Estimates, from a fitted model

For each compound: ML-estimated Debye temperature θ_D [K]; ML-estimated average volume per atom [Å³]; ML-estimated bulk modulus K [GPa]
Sr2Ca3(PO)2: 376 22 65
Al2Nb5C2: 487 14.6 180
Sr0.96Pt0.04 (Im-3m, No. 229): 135 55 12.1
CdNdZn: 226 23 58
GdHfGe: 258 23 84
K6GaMo3Cl21: 184 26 15.8
NaOsSe3: 187 22 43.7
Ho3Cu2Si3 (Cmcm): 388 18.6 101
YbGa2Pd: 235 18.2 93
CaIn5Co (P4/mmm, No. 123): 233 22 65
Hf2W: 221 20 141
LaHgPd: 178 23 76
Pb1.5Bi0.5Pd: 157 24 72
Cr1.95S0.05O3 (R-3c, No. 167): 709 9.6 229
ErSnAu2: 165 21 105
BaMn2: 184 25 34.6
YSi3Pd (I4mm): 403 17.3 116
Sr0.6Eu0.4PPt3: 198 17.9 142
terbium ruthenate: 475 12.0 197
NiErCuS3: 286 17.9 75
CaP4Co: 499 16.7 92
ZnGa2SiSe6: 247 24 45.3
TbDy2As2: 254 25 77
BaGdAgTe3: 173 32 37.2